ML-r2SCAN+rVV10 gives orthorhombic Au3Sn2In (space group Imm2) a plasma frequency of 6.80 eV.
ML-r2SCAN gives monoclinic Ni2MgV6 (space group P21/m) a plasma frequency of 2.10 eV.
ML-r2SCAN gives tetragonal Zn5Ag4Cu (space group P4/mmm) a plasma frequency of 8.76 eV.
ML-r2SCAN gives tetragonal PdWMg2 (space group P4/mmm) a plasma frequency of 5.13 eV.
ML-r2SCAN gives cubic Si3Pt4Ge4 (space group I-43m) a plasma frequency of 2.94 eV.
ML-r2SCAN predicts that hexagonal Zn4CuLa (space group P-6m2) has a plasma frequency of 4.68 eV.
ML-r2SCAN predicts that monoclinic Sr2Ru2As2Zr (space group C2/m) has a plasma frequency of 2.72 eV.
ML-r2SCAN predicts that orthorhombic ordered Ba1.2Sr1.8Bi4 (space group Immm) has a plasma frequency of 2.07 eV.